ML-DFT-r2SCAN gives Y10RuGa3 (P6_3/mmc) a predicted bandgap energy of 0.00 eV.
ML-DFT-r2SCAN gives Ti6RuZn5 (Cmmm) a predicted bandgap energy of 0.00 eV.
ML-r²SCAN+rVV10 gives Tl2Te2Se3 (P-1) a predicted bandgap energy of 0.51 eV.
ML-r²SCANh gives NaSrP (F-43m) a predicted bandgap energy of 2.42 eV.
ML-DFT-r2SCAN predicts that Sr2ZnO2(SO4) (Pc) has a predicted bandgap energy of 3.68 eV.
ML-DFT-r2SCAN gives Y2MgCo2 (Cmmm) a predicted bandgap energy of 0.00 eV.
ML-r²SCAN+rVV10 gives BaBCN3 (P1) a predicted bandgap energy of 2.76 eV.
ML-DFT-PBEsol predicts that MoSn3 (P4_2/mnm) has a predicted bandgap energy of 0.00 eV.